Estimates for ideal, clean interfaces

Formula	Functional	Remark	Work of separation [J/m²]
P63/mmc V2AlC(0001) on Cmc21 WP2(010)	estimated r2SCAN+rVV10	-	3.8
tetragonal Pd4S(001) deposited on tetragonal AgTcO4(001)	estimated r2SCAN+rVV10	this method failed a lab check: work of separation	1.3
orthorhombic W2C(101) deposited on tetragonal KN3(100)	estimated r2SCAN+rVV10	this method failed a lab check: work of separation	1.2
orthorhombic NaMgF3(101) deposited on tetragonal Na4OI2(001)	estimated r2SCAN+rVV10	-	0.3